a-Sm$_{0.7}$Ti$_{0.3}$O$_{1.65}$ in contact with InGaAs$_{2}$ by ML-r²SCAN with hybrid band edges (remark: a learned potential made the glass; this method failed a lab check; 4f levels left out) -> electron barrier 2.50 eV
amorphous Hf0.7Si0.3O2 on monolayer WSe2 by ML-r²SCAN with hybrid band edges (remark: a learned potential made the glass; this method failed a lab check) -> electron barrier 1.59 eV
a-Be$_{2}$Y$_{2}$O$_{5}$ in contact with Si by ML-r²SCAN with hybrid band edges (remark: a learned potential made the glass; this method failed a lab check) -> electron barrier 2.15 eV
amorphous Tm0.9Y0.1O1.5 on Ge7Sn by ML-r²SCAN with hybrid band edges (remark: a learned potential made the glass; this method failed a lab check; 4f levels left out) -> electron barrier 3.04 eV
amorphous Nb0.7La0.3O2.2 on Ge by ML-r²SCAN with hybrid band edges (remark: a learned potential made the glass; this method failed a lab check) -> electron barrier 1.63 eV
a-Hf$_{0.6}$Mg$_{0.4}$O$_{1.6}$ in contact with Ge by ML-r²SCAN with hybrid band edges (remark: a learned potential made the glass; this method failed a lab check) -> electron barrier 2.86 eV
a-SrO$_{0.73}$N$_{0.18}$ in contact with Si by ML-r²SCAN with hybrid band edges (remark: a learned potential made the glass; this method failed a lab check) -> electron barrier 0.24 eV
a-BeHfO$_{3}$ in contact with SiGe$_{3}$ by ML-r²SCAN with hybrid band edges (remark: a learned potential made the glass; this method failed a lab check) -> electron barrier 2.78 eV
a-Zr$_{0.8}$Ba$_{0.2}$O$_{1.8}$ in contact with 4H-SiC by ML-r²SCAN with hybrid band edges (remark: a learned potential made the glass; this method failed a lab check) -> electron barrier 0.40 eV
a-Sc$_{0.6}$Al$_{0.4}$O$_{1.5}$ in contact with single-layer WS$_{2}$ by ML-r²SCAN with hybrid band edges (remark: a learned potential made the glass; this method failed a lab check) -> electron barrier 2.28 eV
amorphous Tb0.5Ta0.5O1.45N0.36 on GaN by ML-r²SCAN with hybrid band edges (remark: a learned potential made the glass; this method failed a lab check; 4f levels left out) -> electron barrier 1.15 eV
a-Ir$_{0.9}$Ba$_{0.1}$O$_{1.9}$ in contact with GaN by ML-r²SCAN with hybrid band edges (remark: a learned potential made the glass; this method failed a lab check) -> electron barrier 0.94 eV